Machine-learning estimates, not calculations

| Formula | Space group | Case | Functional | Remark | Result |
|---|---|---|---|---|---|
| zinc-blende ZnTe | - | diffusion of the Cu_Zn-Va_Zn complex, charge state -1 | estimated HSE06 hybrid DFT | - | migration barrier 1.39 eV |
| 3C-SiC | - | diffusion of the Re_Si-Va_Si complex, charge state +3 | ML-predicted r2SCAN meta-GGA | - | migration barrier 5.44 eV |
| wurtzite GaN | P6₃mc, no. 186 | interstitial Cu atom neighboring an interstitial Cu atom | ML-HSE06 hybrid DFT | shallow levels aren't counted | transition level ε(+3/+2) measured from the VBM 0.09 eV |
| monoclinic HfO₂ | - | interstitial N atom neighboring a substitutional Y impurity at the Hf site | estimated HSE06 hybrid DFT | - | binding energy Eb ((Y_Hf-Nᵢ)⁺¹ from Y_Hf⁻¹ + Nᵢ⁺², positive means attraction) 0.77 eV |
| α-SnO | P4/nmm, no. 129 | interstitial N atom neighboring an interstitial H atom | ML-estimated HSE06 hybrid DFT | - | binding energy Eb ((Hᵢ-Nᵢ)⁰ from Hᵢ⁺¹ + Nᵢ⁻¹, positive means attraction) 1.28 eV |
| TiO2 | I41/amd | Co migration by the interstitial mechanism, anatase, charge +2 | surrogate r2SCAN meta-GGA | - | migration barrier 0.82 eV |
| α-Al₂O₃ | - | substitutional Y impurity at the Al site neighboring a substitutional Hf impurity at the Al site | ML-HSE06 hybrid DFT | - | binding energy Eb ((Hf_Al-Y_Al)⁻¹ from Hf_Al⁻¹ + Y_Al⁰, positive means attraction) 0.87 eV |
| zinc-blende GaP | F-43m | N on P's site next to interstitial vanadium (V, which isn't a vacancy) | estimated HSE06 hybrid DFT | shallow levels aren't counted | transition level ε(0/-1) measured from the VBM 2.1 eV |
| rhombohedral TaLiO₃ | - | vanadium hopping between interstitial positions, charge state +1 | estimated r2SCAN meta-GGA | - | migration barrier 1.76 eV |
| wurtzite AlN | P63mc | Be on Al's site next to Cl on N's site | ML-HSE06 hybrid DFT | - | binding energy Eb (EF at the VBM, positive means attraction) 1.25 eV |
| AlAs | F-43m | vanadium migration by the interstitial mechanism, zinc-blende, charge +2 | ML-estimated HSE06 hybrid DFT | - | migration barrier 1.72 eV |
| α-quartz SiO2 | P3221 | Li on Si's site next to S on O's site | ML-HSE06 hybrid DFT | - | binding energy Eb ((Li_Si-S_O)⁻³ from Li_Si⁻³ + S_O⁰, positive means attraction) 0.96 eV |